Learned estimates of DFT results for possibly hypothetical materials (not simulated directly).

compound; method; remark; hole barrier from the first layer into the second [eV]
In0.5Ga0.5P/Al0.0625Ga0.9375As on GaP(001); ML-HSE06 + spin-orbit coupling; this method failed a lab check; -0.5
Si₀.₂₈₁₂₅Ge₀.₆₅₆₂₅Sn₀.₀₆₂₅/AlAsP (P fraction 0.75) on Ge(001); ML-HSE06 + spin-orbit coupling; this method failed a lab check; 1.2
In0.9375Ga0.0625Sb/Zn0.1875Cd0.8125Se on InP0.1875Sb0.8125(001); ML-HSE06 + spin-orbit coupling; this method failed a lab check; 1.1
Al0.625Ga0.375Sb/In0.25Ga0.75As0.8125Sb0.1875 on InAs(001); ML-HSE06 + spin-orbit coupling; this method failed a lab check; 0.0
Ge/SiGe (Ge fraction 0.9375) on Si₀.₉₃₇₅Ge₀.₀₆₂₅(001); ML-HSE06 + spin-orbit coupling; this method failed a lab check; 0.1
Al0.1875Ga0.8125As0.1875P0.8125/ZnS0.9375Se0.0625 on AlP(001); ML-HSE06 + spin-orbit coupling; this method failed a lab check; 1.0
Al₀.₁₈₇₅Ga₀.₈₁₂₅As₀.₇₅P₀.₂₅/AlAs on AlP₀.₃₁₂₅Sb₀.₆₈₇₅(001); ML-HSE06 + spin-orbit coupling; this method failed a lab check; 0.4
GaAs/Al₀.₅₆₂₅Ga₀.₄₃₇₅As₀.₆₈₇₅Sb₀.₃₁₂₅ on In₀.₃₇₅Al₀.₆₂₅As(001); ML-HSE06 + spin-orbit coupling; this method failed a lab check; 0.1